ML-HSE06 + SOC gives CdS/Al0.6875Ga0.3125As on GaAs(001) (remark: this method failed a lab check) an electron barrier from the first layer into the second of 1.0 eV. ML-HSE06 + SOC predicts that GaAs/InAs on In0.375Ga0.625As(001) (remark: this method failed a lab check) has an electron barrier from the first layer into the second of -0.5 eV. ML-HSE06 + SOC predicts that the interface of In0.1875Al0.625Ga0.1875P with AlAs, strained to GaAs (001) (remark: this method failed a lab check) has an electron barrier from the first layer into the second of 0.2 eV. ML-HSE06 + SOC predicts that the interface of InGaSb (In content 25%) with InAlSb (In content 37.5%), strained to InAs (001) (remark: this method failed a lab check) has an electron barrier from the first layer into the second of 0.5 eV. ML-HSE06 + SOC predicts that the interface of In0.8125Al0.0625Ga0.125As with InGaAs (In content 37.5%), strained to In0.8125Al0.1875P (001) (remark: this method failed a lab check) has an electron barrier from the first layer into the second of 0.1 eV. ML-HSE06 + SOC predicts that the interface of Si0.125Ge0.84375Sn0.03125 with In0.125Al0.1875Ga0.6875As, strained to Al0.375Ga0.625P (110) (remark: this method failed a lab check) has an electron barrier from the first layer into the second of 0.2 eV. ML-HSE06 + SOC predicts that the interface of InGaP (In content 68.75%) with InAsP (P content 43.75%), strained to GaAs (110) (remark: this method failed a lab check) has an electron barrier from the first layer into the second of -0.4 eV. ML-HSE06 + SOC predicts that In0.5Al0.25Ga0.25As/GaAs0.9375P0.0625 on InP(001) (remark: this method failed a lab check) has an electron barrier from the first layer into the second of 0.0 eV.